These calculated values have been blurred a little, so none is exact

formula, space group, system, theory, result
alpha-Al2O3, R-3c, N on O's site, approximate HSE06, (+2/+1) double donor level above the valence band 1.22 eV
titanium mononitride (TiN), -, diffusion of the Cu_Ti-Vac_Ti complex, approximate r²SCAN, barrier to long-range migration in three dimensions 2.87 eV